Estimates for ideal, clean interfaces

compound; theory; remark; work of separation [J/m^2]
Al2O3(100) [C2/m] with a RuO2(101) [P4_2/mnm] overlayer; surrogate r2SCAN+rVV10; this method failed a lab check: work of separation; 1.13
WTe2(001) [Pmn2_1] with a ZrRh3(110) [Pm-3m] overlayer; surrogate r2SCAN+rVV10; -; 1.77
CuAlTe2(110) [I-42d] with a PtGe2(110) [Pnnm] overlayer; surrogate r2SCAN+rVV10; this method failed a lab check: work of separation; 0.65
Cr3C2(001) [Pnma] with a Sc2C(0001) [P-3m1] overlayer; surrogate r2SCAN+rVV10; -; 3.55
P42/mnm SnO2(100) on R-3 MgTiO3(10-14); surrogate r2SCAN+rVV10; -; 1
TiAl(110) [P4/mmm] with a Ru2Si(001) [Pnma] overlayer; surrogate r2SCAN+rVV10; -; 4.12
KAgO(101) [I4/mmm] with a SrTl(111) [Pm-3m] overlayer; surrogate r2SCAN+rVV10; this method failed a lab check: work of separation; 0.85
BaSnF6(10-10) [R-3] with a CaMoO4(001) [I4_1/a] overlayer; surrogate r2SCAN+rVV10; -; 0.7
ScSi(111) [Cmcm] with a LaMg3(111) [Fm-3m] overlayer; surrogate r2SCAN+rVV10; -; 1.8
MgGeN2(100) [Pna2_1] with a Cu2MgSiSe4(010) [Pmn2_1] overlayer; surrogate r2SCAN+rVV10; -; 0.92
SmSI(0001) [R-3m] with a CaO2(001) [I4/mmm] overlayer; surrogate r2SCAN+rVV10; -; 0.27
SrBi2O4(100) [C2/m] with a PtCoO2(01-12) [R-3m] overlayer; surrogate r2SCAN+rVV10; this method failed a lab check: work of separation; 0.67
ZnSiO3(110) [C2/c] with a W2C(010) [Pbcn] overlayer; surrogate r2SCAN+rVV10; this method failed a lab check: work of separation; 2.19
Fd-3m PrPt2(110) on Pm-3m TiRe(110); surrogate r2SCAN+rVV10; -; 4.01
HoN(100) [Fm-3m] with a Nb3B2(110) [P4/mbm] overlayer; surrogate r2SCAN+rVV10; this method failed a lab check: work of separation; 2.76
Li2PdO2(001) [Immm] with a Mg(0001) [P6_3/mmc] overlayer; surrogate r2SCAN+rVV10; this method failed a lab check: work of separation; 0.91
YGe(010) [Cmcm] with a NiSi2(110) [Fm-3m] overlayer; surrogate r2SCAN+rVV10; -; 2.14
I4/mmm Pt2Si(112) on Pnma Cr3C2(101); surrogate r2SCAN+rVV10; -; 3.49
Zn2SnO4(100) [Imma] [spinel (110)] with a LaSe(100) [Fm-3m] overlayer; surrogate r2SCAN+rVV10; this method failed a lab check: work of separation; 2.3
Ni3S2(10-11) [R32] with a Mo(100) [Im-3m] overlayer; surrogate r2SCAN+rVV10; -; 3.37
Pm-3m LaZn(110) on P-3m1 SiTe2(01-11); surrogate r2SCAN+rVV10; -; 2.01
Na(110) on YB-ended YB2(11−21) (aluminium diboride structure); surrogate r2SCAN+rVV10; this method has passed no lab check, and failed one on pairs that react; 0.94
CaS(100) [Fm-3m] with a ZnSnP2(100) [I-42d] overlayer; surrogate r2SCAN+rVV10; -; 0.39
Nb3B2(110) [P4/mbm] with a RhSi(111) [P2_13] overlayer; surrogate r2SCAN+rVV10; -; 4.6